Surrogate-model predictions (not simulated directly):

Calculations on triclinic ZnFeAs₂O₇ (P1̄) with ML-r2SCAN+U yield an elastic constant (C11) of 178 GPa.
With ML-DFT (r2SCAN), we obtain for trigonal Hf₃C₂ (P3̄m1) an elastic constant (C11) of 385 GPa.